Approximate values from a learned model (not simulated directly):

Crystal  Symmetry  System  Functional  Result
Tc2WCa2O12  C2/c  temperature: 300  ML-r2SCAN  mean lattice thermal conductivity with one isotope of each element at 300 K by the Boltzmann equation in r2SCAN 1.16 W/(m K)
ordered Hg0.4Zn0.6Te  P3_221  -  ML-r²SCAN+rVV10  mean lattice thermal conductivity with one isotope of each element at 300 K by the Boltzmann equation in r2SCAN 0.80 W/(m K)
CuCaO2  I4_1/amd  -  ML-r2SCAN  mean lattice thermal conductivity with one isotope of each element at 300 K by the Boltzmann equation in r2SCAN 8.5 W/(m K)
KAcPdO3  C2/m  at 300 K  ML-r2SCAN  isotopically pure lattice thermal conductivity 3.6 W/(m K)
La2RbCrO6  P21/c  at 300 K  ML-r²SCAN+U  isotopically pure lattice thermal conductivity 1.67 W/(m K)
BaCaZnNiF8  P21  temperature: 300  ML-r2SCAN  mean lattice thermal conductivity with one isotope of each element at 300 K by the Boltzmann equation in r2SCAN 1.27 W/(m K)
Ag2Cu2Sc3Np3Sb2S16  Amm2  T = 300 K  ML-r2SCAN  isotopically pure lattice thermal conductivity 1.07 W/(m K)
Zn4CdTe4S  R3m  temperature: 300  ML-r2SCAN  mean lattice thermal conductivity with one isotope of each element at 300 K by the Boltzmann equation in r2SCAN 8.1 W/(m K)
Cs3Ga2Cu2SbTe3Se4  C2  -  ML-r²SCAN+rVV10  mean lattice thermal conductivity with one isotope of each element at 300 K by the Boltzmann equation in r2SCAN 0.45 W/(m K)
Hg2SnZnZr2Na6Te12  P-1  temperature: 300  ML-r²SCAN+rVV10  mean lattice thermal conductivity with one isotope of each element at 300 K by the Boltzmann equation in r2SCAN 0.35 W/(m K)
Ni28Zn3MgO32  Pm  T = 300 K  ML-r2SCAN  isotopically pure lattice thermal conductivity 22.7 W/(m K)
Au4Fr2S3  Pmmn  T = 300 K  ML-r2SCAN  isotopically pure lattice thermal conductivity 0.53 W/(m K)
Li2B10H10  P6422  at 300 K  ML-r2SCAN  isotopically pure lattice thermal conductivity 1.55 W/(m K)
Al2BaO4  P-42m  T = 300 K  ML-r2SCAN  isotopically pure lattice thermal conductivity 2.97 W/(m K)
Ta2LuYLa4O14  P-1  T = 300 K  ML-r2SCAN  isotopically pure lattice thermal conductivity 2.61 W/(m K)
MoLa2O6  C2/c  T = 300 K  ML-r2SCAN  isotopically pure lattice thermal conductivity 2.42 W/(m K)
K2NaAuF6  Fm-3m  at 300 K  ML-r2SCAN  isotopically pure lattice thermal conductivity 0.97 W/(m K)
Bi8K2Se13  C2  temperature: 300  ML-r2SCAN  mean lattice thermal conductivity with one isotope of each element at 300 K by the Boltzmann equation in r2SCAN 0.56 W/(m K)
Ba3Se2S  Immm  T = 300 K  ML-r²SCAN+rVV10  isotopically pure lattice thermal conductivity 5.5 W/(m K)
ScZn2InO6  P-1  T = 300 K  ML-r2SCAN  isotopically pure lattice thermal conductivity 6.0 W/(m K)
MgAgSbO4  Cmcm  T = 300 K  ML-r2SCAN  isotopically pure lattice thermal conductivity 3.4 W/(m K)
In5Al(SbO4)2F2  P-3  at 300 K  ML-r2SCAN  isotopically pure lattice thermal conductivity 1.30 W/(m K)
FeLa2KO6  P-6m2  T = 300 K  ML-r²SCAN+U  isotopically pure lattice thermal conductivity 3.7 W/(m K)
YSc3O6  Ibca  at 300 K  ML-r2SCAN  isotopically pure lattice thermal conductivity 7.5 W/(m K)